Machine-learning estimates, not calculations

- Im-3m Cs(110) on P6/mmm TaB2(0001): estimated r2SCAN+rVV10 work of separation 1.31 J/m^2
- fcc Cu (100)/tetragonal W2B (211) junction: estimated r2SCAN+rVV10 work of separation 3.88 J/m^2
- Al (111)–NiSi2 (111) (fluorite type) interface: estimated r2SCAN+rVV10 (remark: this method has passed no lab check, and failed one on pairs that react) work of separation 1.88 J/m^2
- Fe2P-type Pd2Si (11-21)/monoclinic SrGa4O7 (100) junction: estimated r2SCAN+rVV10 (remark: this method failed a lab check: work of separation) work of separation 1.88 J/m^2
- cubic CdS (110)/rhombohedral ZnTiO3 (10-14) junction: estimated r2SCAN+rVV10 work of separation 0.69 J/m^2
- P4/nmm BaHfN2(001) on Pnma CsPbBr3(010): estimated r2SCAN+rVV10 work of separation 0.73 J/m^2
- Pm-3m PdCu3(100) on Fm-3m Th(110): estimated r2SCAN+rVV10 work of separation 3.23 J/m^2
- cubic K2SnCl6 (110)/B1 NaH (100) junction: estimated r2SCAN+rVV10 work of separation 0.16 J/m^2
- hexagonal YGa2 (10-11)/tetragonal InGaP2 (100) [zincblende (110)] junction: estimated r2SCAN+rVV10 (remark: this method failed a lab check: work of separation) work of separation 1.55 J/m^2
- hexagonal Pd2Ge (10-10)/hexagonal TaSi2 (0001) junction: estimated r2SCAN+rVV10 work of separation 3.47 J/m^2
- tetragonal MnIr (101)/α-CaF2 (110) junction: estimated r2SCAN+rVV10 (remark: this method failed a lab check: work of separation) work of separation 0.78 J/m^2
- AgMg (110)–ZnWO4 (010) (wolframite type) interface: estimated r2SCAN+rVV10 (remark: this method failed a lab check: a work of adhesion's change between two substrates) work of separation 1.02 J/m^2